formula & functional & remark & result \\
\hline
R-3c NdAlO3(10-11) on P63/mmc MoSe2(0001) & ML-r2SCAN+rVV10 with HSE06 band edges & 4f levels left out & valence-band offset (NdAlO$_{3}$ minus MoSe$_{2}$) -2.00 eV \\
P6$_{3}$/mmc MoTe$_{2}$(0001)/Pm$\bar{3}$m PbTiO$_{3}$(110) heterojunction & ML-r2SCAN+rVV10 with HSE06 band edges & - & valence-band offset (MoTe$_{2}$ minus PbTiO$_{3}$) 1.12 eV \\
P6$_{3}$mc CdSe(10$\bar{1}$0)/I$\bar{4}$2d CdSnAs$_{2}$(110) heterojunction & ML-r2SCAN+rVV10 with HSE06 band edges & - & valence-band offset (CdSe minus CdSnAs$_{2}$) -0.84 eV \\
P2/c GdTaO$_{4}$(001)/P6$_{3}$/mmc BN(0001) heterojunction & ML-r2SCAN+rVV10 with HSE06 band edges & 4f levels left out & valence-band offset (GdTaO$_{4}$ minus BN) -1.82 eV \\
F$\bar{4}$3m InAs(110)/P6$_{3}$/mmc AgAlO$_{2}$(10$\bar{1}$0) heterojunction & ML-r2SCAN+rVV10 with HSE06 band edges & - & valence-band offset (InAs minus AgAlO$_{2}$) 1.72 eV \\
Pnna GeAsSe(001) on I4mm BaSrTi2O6(100) [perovskite (110)] & ML-r2SCAN+rVV10 with HSE06 band edges & - & valence-band offset (GeAsSe minus BaSrTi$_{2}$O$_{6}$) 0.93 eV \\
I4/mcm SrS2(100) on Fd-3m Lu2Ti2O7(110) & ML-r2SCAN+rVV10 with HSE06 band edges & - & valence-band offset (SrS$_{2}$ minus Lu$_{2}$Ti$_{2}$O$_{7}$) 3.12 eV \\
P-3m1 SrMg2Bi2(0001) on Fm-3m ZrO2(110), fit 3 & ML-r2SCAN+rVV10 with HSE06 band edges & - & valence-band offset (SrMg$_{2}$Bi$_{2}$ minus ZrO$_{2}$) 4.44 eV \\
Fd$\bar{3}$m ZnGa$_{2}$O$_{4}$(111)/R$\bar{3}$ MnTiO$_{3}$(01$\bar{1}$2) heterojunction & ML-r2SCAN+rVV10 with HSE06 band edges & - & valence-band offset (ZnGa$_{2}$O$_{4}$ minus MnTiO$_{3}$) -1.53 eV \\
I$\bar{4}$2m Cu$_{2}$ZnGeSe$_{4}$(001)/Fm$\bar{3}$m MgO(100) heterojunction & ML-r2SCAN+rVV10 with HSE06 band edges & - & valence-band offset (Cu$_{2}$ZnGeSe$_{4}$ minus MgO) 2.05 eV \\
F-43m ZrCoBi(100) on P-3m1 CaMg2N2(0001) & ML-r2SCAN+rVV10 with HSE06 band edges & - & valence-band offset (ZrCoBi minus CaMg$_{2}$N$_{2}$) 0.48 eV \\
P6$_{3}$mc BeO(0001)B/P4$_{2}$/mnm SnO$_{2}$(100) heterojunction, coincidence cell 2 & ML-r2SCAN+rVV10 with HSE06 band edges & - & valence-band offset (BeO minus SnO$_{2}$) -0.12 eV \\
R$\bar{3}$m Ba$_{3}$Nb$_{2}$O$_{8}$(0001)/P4$_{1}$2$_{1}$2 SiO$_{2}$(001) heterojunction & ML-r2SCAN+rVV10 with HSE06 band edges & - & valence-band offset (Ba$_{3}$Nb$_{2}$O$_{8}$ minus SiO$_{2}$) 1.46 eV \\
I$\bar{4}$2m Cu$_{2}$CdSiTe$_{4}$(001)/Fm$\bar{3}$m Li$_{2}$O(111) heterojunction & ML-r2SCAN+rVV10 with HSE06 band edges & - & valence-band offset (Cu$_{2}$CdSiTe$_{4}$ minus Li$_{2}$O) 1.49 eV \\
Fm$\bar{3}$m KBr(100)/Ia$\bar{3}$ Dy$_{2}$O$_{3}$(110) heterojunction & ML-r2SCAN+rVV10 with HSE06 band edges & 4f levels left out & valence-band offset (KBr minus Dy$_{2}$O$_{3}$) -0.56 eV \\
P4bm Ba$_{2}$TiSi$_{2}$O$_{8}$(100)/R3m RbIO$_{3}$(11$\bar{2}$0) heterojunction & ML-r2SCAN+rVV10 with HSE06 band edges & - & valence-band offset (Ba$_{2}$TiSi$_{2}$O$_{8}$ minus RbIO$_{3}$) -1.22 eV \\